Estimates, from a fitted model

ML-estimated elastic stiffness constant C13 [GPa]
Mg0.99Mn0.01O2H2 (space group P-3m1, trigonal) 8.4
LaKSc3O5Cl3 33.7
InSbS4 18.6
MoB1.9109P0.0591 185
HoO (space group P63/mmc) 82
RbPrO2 30.6
Mn3Pb 30.9